Rough figures, taken from calculations and perturbed at random

formula, symmetry, case, theory, remark, result
beta-gallium sesquioxide, -, lithium–aluminum defect pair (Li_i–Al_Ga), approximate hybrid DFT (HSE06), -, "E_bind (neutral defects, positive means attraction) 0.2 eV"
Si2N2O, Cmc21, Al on Si's site next to a vacancy of N, approximate hybrid DFT (HSE06), Al_Si–v_N(+2) can rearrange into a lower defect; Al_Si–v_N can rearrange into a lower defect; v_N(+3) can rearrange into a lower defect; v_N can rearrange into a lower defect, "E_bind ((Al_Si-V_N)^{••} formed from Al_Si′ + V_N^{•••}, positive means attraction) 2.97 eV"
hafnon (hafnium(IV) silicate), -, silicon–boron defect pair (Si_Hf–B_Si), approximate hybrid DFT (HSE06), -, "E_bind ((B_Si-Si_Hf)′′ formed from B_Si′ + Si_Hf′, positive means attraction) 0.08 eV"
alpha-aluminum(III) oxide, -, hydrogen–zinc defect pair (H_i–Zn_Al), approximate hybrid DFT (HSE06), -, "E_bind ((Zn_Al-H_i)^{••} formed from Zn_Al^{•} + H_i^{•}, positive means attraction) 0.12 eV"
tetragonal strontium titanium trioxide, #140, lanthanum–fluorine defect pair (La_Sr–F_O), approximate hybrid DFT (HSE06), "sensitive to the host's soft mode; the perfect host can distort, which the reference lacks", "E_bind (n-type limit, EF = Ec, positive means attraction) -0.12 eV"
hexagonal lanthanum sesquioxide, #164, strontium–silicon defect pair (Sr_La–Si_La), approximate hybrid DFT (HSE06), -, "E_bind ((Si_La-Sr_La)^{×} formed from Si_La^{•} + Sr_La′, positive means attraction) 0.19 eV"
monoclinic ZrO2, P21/c, Ga on Zr's site next to Ti on Zr's site, approximate hybrid DFT (HSE06), -, "E_bind ((Ga_Zr-Ti_Zr)′′ formed from Ga_Zr′ + Ti_Zr′, positive means attraction) 0.15 eV"
quartz (silicon(IV) oxide), #154, nitrogen–magnesium defect pair (N_O–Mg_Si), approximate hybrid DFT (HSE06), Mg_Si–N_O can rearrange into a lower defect, "E_bind (EF = Ev + Eg/2, positive means attraction) 0.62 eV"
bixbyite yttrium sesquioxide, -, nitrogen–germanium defect pair (N_O–Ge_Y), approximate hybrid DFT (HSE06), some electrons of Ge_Y–N_O(-3) may be the host's own; some electrons of Ge_Y(-2) may be the host's own, "E_bind ((Ge_Y-N_O)′′′ formed from Ge_Y′′ + N_O′, positive means attraction) 0.26 eV"
diamond-cubic Ge, Fd-3m, Sn on Ge's site next to interstitial Li, approximate hybrid DFT (HSE06), -, "E_bind (neutral defects, positive means attraction) 0.2 eV"
elemental silicon-I, -, selenium–gold defect pair (Se_Si–Au_Si), approximate hybrid DFT (HSE06), -, "E_bind ((Au_Si-Se_Si)′ formed from Au_Si′ + Se_Si^{×}, positive means attraction) 1.73 eV"
HfZrO4 (hafnium zirconate), #7, "tantalum–fluorine defect pair (Ta_Hf–F_O), chemically ordered alloy", approximate hybrid DFT (HSE06), -, "E_bind ((F_O-Ta_Hf)^{•} formed from F_O^{•} + Ta_Hf^{×}, positive means attraction) -0.19 eV"